Values estimated by a neural network for possibly hypothetical materials (not simulated directly).

With ML-DFT (r2SCAN), we obtain for the aluminum–niobium anti-site defect pair in Heusler Ru2NbAl (charge: 0) an energy to exchange two nearby atoms of 1.3 eV.

Calculations on Zn16CuGe13Mo3As (P-4) with ML-DFT (r2SCAN) yield a bulk modulus of 94 GPa.

With ML-DFT (r2SCAN), we obtain for amorphous Ga0.54Al0.4Mg0.06O0.735N0.49 (remark: a learned potential made the glass) an estimated gap with tail states of 2.5 eV.

With ML-DFT (r2SCAN), we obtain for RuPdIn2 (Pmma) an estimated band gap of 0.0 eV.